According to ML-r²SCAN+rVV10 with HSE06 band edges, orthorhombic CaTiO$_3$(100) covered by tetragonal NbAs(001), fit 2 (remark: this method failed a lab check) has an n-type Schottky barrier height of 0.20 eV.

According to ML-HSE06+SOC, the junction between InAsP (P content 43.75%) and In$_{0.125}$Ga$_{0.875}$As$_{0.125}$Sb$_{0.875}$, pseudomorphic on AlAs(001) (remark: this method failed a lab check) has a conduction-band edge of In$_{0.125}$Ga$_{0.875}$As$_{0.125}$Sb$_{0.875}$ above that of InAs$_{0.5625}$P$_{0.4375}$ of 0.50 eV.

According to ML-HSE06, the (010) surface of Ge2SeO (space group Pmc21) (from the bulk band edges) has an ionization potential (IP) of 5.11 eV.

At the ML model of a dielectric-dependent hybrid+SOC level, LaInO3/PbHf0.5Ge0.5O3 on SrTiO3(001) (remark: this method failed a lab check) shows a conduction-band edge of PbHf$_{0.5}$Ge$_{0.5}$O$_3$ above that of LaInO$_3$ of -1.35 eV.

At the ML-r2SCAN level, Hf$_2$O$_3$S (space group Pcca) shows a bulk modulus of 182 GPa.

At the ML model of the study of adsorption in HSE06+D4 (starting from r²SCAN's structures) level, the Au$_5$B$_4$P (201) surface (space group Cmmm) shows a HSE06-D4 E$_{ad}$ of H of -0.64 eV.

At the ML-r2SCAN level, Ca2AlSbN4 (space group Pmn21) shows a mean κ$_{lat}$ at 300 K with no phonon–isotope scattering (r2SCAN phonon BTE) of 17.9 W m⁻¹ K⁻¹.

At the ML-r2SCAN level, Cs6Pb5InBr18 (space group P-1) shows a r2SCAN high-frequency relative permittivity of 4.04.

According to ML-r2SCAN, a-SiO$_2$/(V,Ra)O$_x$/a-HfO$_2$ (V:Ra = 75:25 in the interlayer) (remark: a learned potential made the glass; this method failed a lab check; the HfO2 is largely crystalline) has a ΔV$_T$ of -0.601 V.

According to ML-r²SCAN+rVV10 with HSE06 band edges, Fd-3m Lu2Sn2O7(110) on Cmc21 Rb2S3(100) has a valence-band edge of Lu$_2$Sn$_2$O$_7$ above that of Rb$_2$S$_3$ of -2.08 eV.

According to ML-r²SCAN and HSE06, MgHf$_2$WO$_8$ (space group P2$_1$) has a high-frequency relative permittivity of 4.20.

According to ML-r²SCAN+rVV10, Ba₆LaScBi₆ (space group No. 166) has a heat of formation of -1.09 eV per atom.

At the ML-r2SCAN level, CaZr$_4$Zn (space group P4/mmm) shows a heat of formation of -0.03 eV per atom.

According to ML-HSE06, a missing N atom (v_N) in C₄F₆AgN₃ (space group No. 44) (remark: further charges may be stable) has a (0/−) charge transition level above the VBM of 2.87 eV.

According to ML-r²SCAN+rVV10, C$_{13}$H$_{11}$BrTi$_2$O (space group P$\bar{1}$) has a m$_e$* of 13.9 mₑ.

At the ML-HSE06 level, antisite Te on the Zn sublattice (Te$_\text{Zn}$) in ZnGaAsTe (space group Pmn2$_1$) (remark: further charges may be stable) shows a (+/0) charge transition level above the VBM of 0.47 eV.

According to ML-HSE06, the Ca$_4$Nb$_2$O$_9$ (0001) surface (space group P6$_3$/m) (from the bulk band edges) has an ionization potential (IP) of 4.99 eV.

At the ML-r²SCAN+rVV10 level, the Ca(SeH)I (10$\bar{1}$0) surface (space group P6$_3$mc) shows a surface energy γ of 0.28 J m-2.

According to ML-r2SCAN, V$_4$Ga$_3$Al (space group Pm) has a heat of formation of -0.26 eV per atom.

At the ML-r²SCAN+U level, Sc$_2$V$_3$O$_6$ (space group Pnma) shows a heat of formation of -2.92 eV per atom.

At the ML-r²SCAN with HSE06 band edges level, a H interstitial defect (H$_\text{i}$) in LaSc$_3$O$_6$ (space group Pc) (at the allowed chemical potentials that minimize its formation energy) (remark: further charges may be stable) shows a defect formation energy with E$_F$ halfway between the VBM and CBM of 0.85 eV.

According to ML-r2SCAN, the MgZnSnSe$_4$ (101) surface (space group I$\bar{4}$) has an ionization potential (IP) of 6.01 eV.

At the ML-r²SCAN+rVV10 level, a Re(0001) coating on C-terminated W$_2$C(110) (remark: this method failed a lab check) shows a work of separation (WoS) of 4.26 J m-2.

According to ML-r²SCAN with HSE06 band edges, PtGe$_2$ on a Ge(111) substrate (remark: this method failed a lab check) has an n-type Schottky barrier height of 0.74 eV.

At the ML-r²SCAN with hybrid band edges level, a-Y$_2$O$_3$ deposited on Ge (remark: a learned potential made the glass; this method failed a lab check) shows a conduction band offset (CBO, barrier for electrons) of 2.40 eV.

At the ML-r²SCAN+rVV10 level, PbZrCl$_6$ (space group C2/m) shows a m$_e$* of 1.97 mₑ.

At the ML-r2SCAN level, the (101) surface of BaCu2O2 (space group Immm) shows an ionization potential (IP) of 3.10 eV.

At the ML-r²SCAN with hybrid band edges level, amorphous Ho2O3 on Si (remark: a learned potential made the glass; this method failed a lab check; 4f levels left out) shows a conduction band offset (CBO, barrier for electrons) of 1.48 eV.

At the ML-r2SCAN level, a neutral missing Ta atom (v$_\text{Ta}$) in Sr$_6$Ta$_5$O$_{18}$ (space group R$\bar{3}$) (Ta-rich growth conditions) shows an E$_f$ of 2.61 eV.

According to ML-r²SCAN+D4, Cu3HfTe4 (space group Pmc21) has an elastic shear modulus of 15.6 GPa.

According to ML-r2SCAN, Be5Au on CdZnTe2(001) has a specific interfacial energy of 0.91 J m-2.

According to ML-HSE06+SOC, In0.25Ga0.75P/Si on GaAs(001) (remark: this method failed a lab check) has a conduction-band edge of Si above that of In$_{0.25}$Ga$_{0.75}$P of -0.81 eV.